Estimates for ideal, clean interfaces

- film of Pt2B(0001) [P6_3/mmc] on Li2S(111) [Fm-3m]: ML-predicted r2SCAN+rVV10 (remark: this method failed a lab check: work of separation) work of separation 1.25 J/m²
- film of ZrSiS(001) [P4/nmm] on Nb4N5(001) [I4/m]: ML-predicted r2SCAN+rVV10 work of separation 1.12 J/m²
- P-3m1 PtTe2(0001) on P63mc CdS(10-10): ML-predicted r2SCAN+rVV10 (remark: this method failed a lab check: work of separation) work of separation 0.45 J/m²
- film of Hf(10-11) [P6_3/mmc] on LaSeF(10-10) [P6_3/mmc]: ML-predicted r2SCAN+rVV10 (remark: this method failed a lab check: work of separation) work of separation 1.26 J/m²
- film of Hf(0001) [P6_3/mmc] on Co(10-11) [P6_3/mmc]: ML-predicted r2SCAN+rVV10 work of separation 4.72 J/m²
- film of Bi2O3(010) [P2_1/c] on LaNbO4(010) [C2/c]: ML-predicted r2SCAN+rVV10 work of separation 0.5 J/m²
- film of SnO(001) [P4/nmm] on CeO2(111) [Fm-3m]: ML-predicted r2SCAN+rVV10 work of separation 0.33 J/m²
- film of TaC(100) [Fm-3m] on PbBr2(100) [Pnma]: ML-predicted r2SCAN+rVV10 (remark: this method failed a lab check: work of separation) work of separation 0.57 J/m²